Surrogate-model predictions

According to ML-estimated HSE06, the nearest-neighbour pair of substitutional Sr on the Al site and La at a site normally held by Al in theta-Al2O3 (remark: shallow levels aren't counted) has a charge transition level (+2/+1) below the conduction band minimum of 6.34 eV.